| crystal | symmetry | system | functional | remark | result |
|---|---|---|---|---|---|
| ZrH2(101) contact on ZnSiAs2(101) | - | - | ML-r2SCAN+rVV10 with HSE06 band edges | this method failed a lab check | E_c − E_F at the interface 1.0 eV |
| Co6GeHfSc2Ti2 | #65 | - | ML-DFT-r2SCAN | - | Drude plasma energy ħΩ_p 3.3 eV |
| F25Fe4GeSe3 | #90 | (110)-oriented surface, from the bulk band edges | ML-DFT-HSE06 | - | ionization potential 9.6 eV |
| Y2NiIn8 | Fdd2 | (010) surface | ML-DFT-r2SCAN | - | γ_surf 0.8 J/m^2 |
| O8SrV2Zr | #12 | - | ML-DFT-r2SCAN | - | conduction-band effective mass 1.4 mₑ |
| NaCdZnAlS4 | I-4 | - | ML-r2SCAN and r2SCAN+rVV10 | - | high-frequency dielectric constant 4.6 |
| a-Al2O3-MgO-TiO2 (molar ratio 36.1:55.8:8.2) | - | - | ML-r2SCAN+rVV10 | a learned potential made the glass | E_form -3.1 eV atom⁻¹ |
| LaMgY4 | #123 | - | ML-DFT-r2SCAN | - | formation enthalpy 0.0 eV atom⁻¹ |
| Au6GeO12 | #148 | (0001)-oriented surface | ML-DFT-r2SCAN | - | electron work function 6.8 eV |
| As4GeSiZn2 | #82 | - | ML-r2SCAN+rVV10 | - | hole effective mass m_h* 0.4 mₑ |
| interface of InAlP (In fraction 0.625) with AlSb, coherently strained to (110)-oriented GaAs | - | - | ML-HSE06 + spin-orbit coupling | this method failed a lab check | valence band step from AlSb to In0.625Al0.375P -1.3 eV |
| interface of ZnMgTe (Zn fraction 0.1875) with CdMgTe (Cd fraction 0.5), coherently strained to (001)-oriented CdTe | - | - | ML-HSE06 + spin-orbit coupling | this method failed a lab check | conduction band step from Zn0.1875Mg0.8125Te to Cd0.5Mg0.5Te -0.4 eV |
| Ni(111)/1L GeSe | - | - | ML-r2SCAN+rVV10 with HSE06 band edges | this method failed a lab check | E_c − E_F at the interface 0.9 eV |
| Fe6Mg3O15Te | #155 | - | ML-r2SCAN+U | - | estimated VBM–CBM gap 2.2 eV |
| a-SiO2-B2O3-P2O5-Li2O (molar ratio 68.4:15.1:9.9:6.6) | - | - | ML-r2SCAN+rVV10 | a learned potential made the glass | E_form -2.7 eV atom⁻¹ |
| amorphous SiO2/HfO2 gate stack with 75% Gd–25% B oxide dipole layer | - | - | ML-DFT-r2SCAN | a learned potential made the glass; this method failed a lab check; the HfO2 is largely crystalline | ΔV_th -0.36 V |